Approximate values: calculated results with some random noise added.

The binding energy (positive means attraction) for neutral defects obtained with approximate HSE06 hybrid DFT for a S substitutional on O complexed with a Zn substitutional on Ga (SO–ZnGa) in beta-Ga2O3 is about 1.5 eV.
Method: approximate HSE06 hybrid DFT; property: binding energy (positive means attraction) for neutral defects; structure: an O substitutional on N complexed with an Y substitutional on Al (ON–YAl) in w-AlN; value: about 1.2 eV.
The approximate HSE06 hybrid DFT binding energy (positive means attraction) for neutral defects for a Sn substitutional on Ga complexed with a Sn substitutional on Ga (SnGa–SnGa) in zinc-blende GaAs (F-43m) is about -0.46 eV.
For a system consisting of a Hf substitutional on La complexed with a La vacancy defect (HfLa–VLa) in hexagonal La2O3 (P-3m1) (remark: a level of Hf_La(0) may be missing; the host may rearrange around v_La(0)), the approximate HSE06 hybrid DFT binding energy (positive means attraction) for neutral defects is about 4.61 eV.
We report the approximate HSE06 hybrid DFT binding energy (positive means attraction) for neutral defects for a Mg substitutional on Al complexed with an Al vacancy defect (MgAl–VAl) in theta-Al2O3 (remark: Mg_Al–v_Al can rearrange into a lower defect) as 0.10 eV.
With approximate HSE06 hybrid DFT, the binding energy (positive means attraction) for neutral defects for an Al substitutional on Zr complexed with a Sc substitutional on Hf (AlZr–ScHf) in ordered Hf0.5Zr0.5O2 (Pc, alloy in an ordered configuration) (remark: the host may rearrange around Al_Zr–Sc_Hf(0); Al_Zr–Sc_Hf can rearrange into a lower defect) is about 1.4 eV.
The binding energy (positive means attraction) for neutral defects for an interstitial H atom complexed with an interstitial H atom (H_i–H_i) in zinc-blende Si0.5Ge0.5 (alloy in an ordered configuration), according to approximate HSE06 hybrid DFT, is 2.6 eV.
Based on approximate HSE06 hybrid DFT, the binding energy (positive means attraction) for neutral defects for a C substitutional on O complexed with a Lu substitutional on Hf (CO–LuHf) in monoclinic HfO2 (P21/c) is estimated at about 3.16 eV.
The approximate HSE06 hybrid DFT result for the binding energy (positive means attraction) for neutral defects of a Mg substitutional on In complexed with a Ti substitutional on In (MgIn–TiIn) in cubic In2O3 is 2.3 eV.
When a Ge substitutional on Ga complexed with an O substitutional on N (GeGa–ON) in wurtzite GaN is treated with approximate HSE06 hybrid DFT, the binding energy (positive means attraction) for neutral defects is 0.57 eV.
The table lists the approximate HSE06 hybrid DFT binding energy (positive means attraction) for neutral defects for a B substitutional on Si complexed with an O substitutional on C (BSi–OC) in 4H-SiC (P63mc) as about 3.84 eV.
For the binding energy (positive means attraction) for neutral defects of S on Si's site next to interstitial Cl in diamond cubic Si (Fd-3m), approximate HSE06 hybrid DFT yields 1.87 eV.
With exchange and correlation described by approximate HSE06 hybrid DFT, the binding energy (positive means attraction) for neutral defects for an As substitutional on Si complexed with a Sb substitutional on Si (AsSi–SbSi) in zinc-blende Si0.5Ge0.5 (F-43m, alloy in an ordered configuration) is -0.02 eV.
System: a F substitutional on O complexed with a Ge substitutional on Al (FO–GeAl) in sapphire (Al2O3); functional: approximate HSE06 hybrid DFT; binding energy (positive means attraction) for neutral defects: about 4.07 eV.
